crystal, symmetry, functional, electron effective mass [m_e]
hexagonal GeMoTe4, "P-6m2, No. 187", ML-r2SCAN+rVV10, 0.6
C11H12Br2N2Pd, P-1, ML-DFT (r2SCAN), 7
monoclinic AcCe2Cs4HgNa3S8, "C2/m, No. 12", ML-r2SCAN+rVV10, 1.7
trigonal LiO6Ti2Y, "P-3m1, No. 164", ML-DFT (r2SCAN), 1.8
orthorhombic MgSe3Si, "Pnma, No. 62", ML-r2SCAN+rVV10, 0.6
triclinic F25Gd6NbO2Sr3, "P-1, No. 2", ML-DFT (r2SCAN), 48
triclinic AgAuF4 (silver tetrafluoroaurate), "P-1, No. 2", ML-DFT (r2SCAN), 3
monoclinic Fe3O45P13V, "P2_1/c, No. 14", ML-r2SCAN+U, 16
trigonal AcBi2Li2Tl, "P-3m1, No. 164", ML-r2SCAN+rVV10, 0.3
Rb2Mg3H8, C2/m, ML-DFT (r2SCAN), 0.6
monoclinic BaSe4SiSn, "P2_1/m, No. 11", ML-r2SCAN+rVV10, 0.6
orthorhombic AgF2IO2, "Cmcm, No. 63", ML-DFT (r2SCAN), 1.2
monoclinic CoNiO12Si2Te2, "P2_1, No. 4", ML-r2SCAN+U, 0.5
SiH10C8I4, P-4m2, ML-r2SCAN+rVV10, 1.3
trigonal GaLiO6Ti2, "P-31m, No. 162", ML-DFT (r2SCAN), 1.8
GaO, Amm2, "ML-r2SCAN, without spin-orbit coupling, over all directions", 0.3
monoclinic BaF9Fe4O2, "Cm, No. 8", ML-r2SCAN+U, 18
triclinic BrH24NO3Sr20, "P1, No. 1", ML-r2SCAN+rVV10, 2.0
triclinic H29I2Na5O24, "P-1, No. 2", ML-r2SCAN+rVV10, 1.1
monoclinic Ga2O7Ti2, "Cc, No. 9", ML-DFT (r2SCAN), 4
CaMgTl6Ga6Ge2P16, Iba2, ML-DFT (r2SCAN), 0.14
rhombohedral BCsKNaO3, "R3, No. 146", ML-DFT (r2SCAN), 0.5
monoclinic C3H2Cl3P3, "P2_1/c, No. 14", ML-r2SCAN+rVV10, 4
Cu2NiO3, C2, ML-r2SCAN+U, 3
α-MnCl2·4H2O, -, ML-r2SCAN+U+rVV10, 0.5
EuSc7Fe2Co2O16, P-1, ML-DFT (r2SCAN), 15
trigonal AsO10PW2, "P31m, No. 157", ML-r2SCAN+U+rVV10, 1.5
LaCr2O4Br, P4/mmm, ML-DFT (r2SCAN), 1.3
C18H24PdN2O12, P-1, ML-r2SCAN+rVV10, 9
CaNb2O(Ge4O13)(Ge2O7), C2/m, ML-DFT (r2SCAN), 6
monoclinic LaS4SbTl2, "P2/m, No. 10", ML-r2SCAN+rVV10, 0.24
orthorhombic Br3I3Na2Os, "Pmn2_1, No. 31", ML-r2SCAN+rVV10, 7